| crystal | symmetry | functional | bulk modulus K [GPa] |
|---|---|---|---|
| KV4O10 | Cmcm | ML-r²SCAN+U | 60 |
| MgAg3 | P63/mmc | ML-r²SCAN | 89 |